* Be16Zn3CdS20 (No. 1), point defect N_{S}: an ML model of the study of a defect (r2SCAN, against HSE06's band edges) (remark: further charges may be stable) ΔHf of the defect at EF = E_VBM + Eg/2 in its most favorable growth limit 1.1 eV
* CuHg2AlTe4 (No. 82), point defect Cl_{i}: an ML model of the study of a defect (r2SCAN+rVV10, against HSE06's band edges) (remark: further charges may be stable) ΔHf of the defect at EF = E_VBM + Eg/2 in its most favorable growth limit 2.1 eV
* Mg3CaTe4 (P-43m), Al on Mg's site, in the growth that favours it most: ML-r2SCAN+rVV10 with HSE06 band edges (remark: further charges may be stable) midgap formation energy 0.2 eV
* Ho3CuSnS7 (P63, No. 173), copper-on-holmium antisite, growth conditions giving the lowest defect formation energy: ML-r2SCAN+rVV10 with HSE06 band edges (remark: further charges may be stable) midgap formation energy 1.5 eV
* MgS (magnesium sulfide) (No. 225), point defect Pt_{i}, defect formation energy minimized over growth conditions: ML-r2SCAN with HSE06 band edges (remark: further charges may be stable) midgap formation energy 4.3 eV
* Ba2ZrTiO6 (Fm-3m), interstitial H, in the growth that favours it most: ML-r2SCAN with HSE06 band edges (remark: further charges may be stable) midgap formation energy 0.6 eV
* Ti3Si7O20 (No. 65), point defect Cu_{Si}, defect formation energy minimized over growth conditions: ML-r2SCAN with HSE06 band edges (remark: further charges may be stable) midgap formation energy 2.3 eV
* AgMg2AlS4 (I-42m), Mg vacancy, in the growth that favours it most: ML-r2SCAN+rVV10 with HSE06 band edges (remark: further charges may be stable) midgap formation energy 1.3 eV